Rough figures, taken from calculations and perturbed at random.

Entry for the selenium dopant occupying silicon site 4 (surrounded by 4 Si) in atomic plane 5 of wide sample 5 of an amorphous Ti0.50(Si,Ge)0.50 contact to Si0.5Ge0.5: approximate HSE06 (VASP, unrelaxed) segregation energy from the bulk = about -0.86 eV.
We report the approximate hybrid DFT (HSE06) segregation energy (from the interior of Si) for C in place of Si at the interface of GaP on Si(001) (1.69×10¹⁴ per cm²) as -0.36 eV.
The approximate r2SCAN+rVV10 with HSE06 band edges number for the valence offset (film less substrate) of R-3m Cs2O(0001) on P63mc CdSe(10-10) is 1.14 eV.
The approximate DFT (r2SCAN) prediction for the segregation energy at the deepest site of In in Al at 700 K is about -0.72 eV.
